Machine-learning estimates, not calculations

| Formula | Theory | Remark | Interfacial work of separation [J/m^2] |
|---|---|---|---|
| Si3N4(10-10) [P63/m] covered by MnF2(110) [P42/mnm] | ML-estimated r²SCAN+rVV10 | - | 1.51 |
| film of Sb(0001) on B-terminated TiB2(0001) | ML-estimated r²SCAN+rVV10 | this method has passed no lab check, and failed one on pairs that react | 1.4 |
| P63/mmc C(0001) on Fd-3m TiW(110) [bcc (110)] | ML-estimated r²SCAN+rVV10 | - | 1.45 |
| Pm-3m HfIr3(111) on Fm-3m Co(111) | ML-estimated r²SCAN+rVV10 | - | 4.49 |
| P63/mmc AuSn(0001) on I-42d SiO2(110) | ML-estimated r²SCAN+rVV10 | this method failed a lab check: work of separation | 1.13 |
| film of Pd(111) on GaPO4(01−12) | ML-estimated r²SCAN+rVV10 | this method failed a lab check: a work of adhesion's change between two substrates | 1.01 |
| CaCl2(100) [Pnnm] covered by TiO(20-1) [C2/m] | ML-estimated r²SCAN+rVV10 | this method failed a lab check: work of separation | 0.78 |
| MgAu(110) [Pm-3m] covered by YbSi2(10-11) [P6/mmm] | ML-estimated r²SCAN+rVV10 | - | 1.5 |